Worth remembering: GaZr5C5I3O has an ML-estimated volume per atom of 21.2 Å³.
Worth remembering: triclinic Gd₃H₁₀C₂NO₇ (P1̄) has an ML-estimated volume per atom of 9.63 Å³.
Worth remembering: Yb(PS₂)₂ has an ML-estimated volume per atom of 22.0 Å³.
Worth remembering: Rb9Li3Nd3B7O21 has an ML-estimated volume per atom of 15.42 Å³.
Worth remembering: Nb(MnGe)₆ has an ML-estimated volume per atom of 14.35 Å³.
Worth remembering: K2Hf3SF12 has an ML-estimated volume per atom of 15.43 Å³.
Worth remembering: Sr₉Mg₄Bi₉ has an ML-estimated volume per atom of 36.4 Å³.
Worth remembering: BaAgSF has an ML-estimated volume per atom of 20.8 Å³.